# Predictions of a model fitted to DFT for materials that may not exist (not simulated directly)

| Crystal | Functional | Interface dipole [eV] |
|---|---|---|
| tetragonal ZnGeAs2(110)/tetragonal Sr3Ti2O7(001) interface | ML-r2SCAN+rVV10 | 3.00 |
| orthorhombic SrH2(100)/rhombohedral CdCN2(01-12) interface | ML-r2SCAN+rVV10 | 0.07 |
| tetragonal BaO2(001)/TiO2(112) [I4_1/amd] interface | ML-r2SCAN+rVV10 | -0.89 |
| rock-salt KF(100)/monoclinic La2Si2O7(001) interface | ML-r2SCAN+rVV10 | -1.98 |
| xenotime TbPO4(100)/rhombohedral Ga7Te10(01-12) interface | ML-r2SCAN+rVV10 | -0.48 |
| rhombohedral Ba3W2O9(11-20)/hexagonal WS2(0001) interface | ML-r2SCAN+rVV10 | -0.44 |
| chalcopyrite AgGaTe2(110)/rhombohedral BiFeO3(11-20) interface | ML-r2SCAN+rVV10 | 0.08 |
| Pnma PtGe(011) on Pna21 MgSiN2(010) | ML-r2SCAN+rVV10 | 0.91 |
| L10 MnPt(101)/rhombohedral AlF3(01-12) interface | ML-r2SCAN+rVV10 | -1.41 |
| tetragonal AgGaS2(101)/tetragonal LaCuOSe(101) interface | ML-r2SCAN+rVV10 | 1.23 |
| rhombohedral RhF3(10-14)/cubic RbHgF3(100) interface | ML-r2SCAN+rVV10 | 2.30 |
| spinel ZnRh2O4(110)/cubic BaTe(100) interface | ML-r2SCAN+rVV10 | 1.25 |
| cubic PbTiO3(110)/cubic BaSnO3(110) interface, coincidence cell 2 | ML-r2SCAN+rVV10 | -0.30 |
| orthorhombic Si2CN4(100)/tetragonal Sr4As2O(001) interface | ML-r2SCAN+rVV10 | 1.54 |
| MoSi2-type OsAl2(001)/orthorhombic K2PtS2(011) interface, coincidence cell 2 | ML-r2SCAN+rVV10 | 1.97 |
| M'-GdTaO4(010)/cubic Si(100) interface, coincidence cell 2 | ML-r2SCAN+rVV10 | -1.02 |
| wolframite InNbO4(110)/cubic InP(110) interface | ML-r2SCAN+rVV10 | -0.01 |
| Fd-3m C(110) on P-3m1 BaMg2As2(10-11) | ML-r2SCAN+rVV10 | 2.02 |
| zinc-blende AlSb(110)/rhombohedral BaGeF6(01-12) interface | ML-r2SCAN+rVV10 | 0.87 |
| P-3m1 Er2O2Se(01-11) on F-43m ZnS(110) | ML-r2SCAN+rVV10 | -0.80 |
| tetragonal MoSi2(001)/tetragonal Ba4Sb2O(101) interface | ML-r2SCAN+rVV10 | 2.63 |
| tetragonal TiAl(110)/zinc-blende ZnTe(110) interface | ML-r2SCAN+rVV10 | -0.07 |
| fcc Ag(111)/cubic Cs2SnCl6(110) interface | ML-r2SCAN+rVV10 | -0.08 |
| cubic PtAl(110)/cubic CdTe(100) interface | ML-r2SCAN+rVV10 | 0.10 |
| cubic Xe(100)/trigonal Pr2O2S(0001) interface | ML-r2SCAN+rVV10 | -0.26 |
| MAX-phase Ti2AlN(0001)/orthorhombic Ca3AsN(100) interface | ML-r2SCAN+rVV10 | 3.17 |
| cubic LaH2(110)/cubic PbTiO3(100) interface | ML-r2SCAN+rVV10 | -2.14 |
| cubic Ba2MgWO6(110)/cubic InAs(100) interface | ML-r2SCAN+rVV10 | -0.99 |
| hexagonal Ho(10-11)/orthorhombic InI(010) interface | ML-r2SCAN+rVV10 | -0.38 |
| tetragonal Bi2O2Te(101)/orthorhombic BaCeO3(001) interface | ML-r2SCAN+rVV10 | 0.58 |
| cubic La(100)/tetragonal Cu2HgSiTe4(110) interface | ML-r2SCAN+rVV10 | -1.90 |
| tetragonal AgAlS2(101)/cubic SrF2(111) interface | ML-r2SCAN+rVV10 | 1.69 |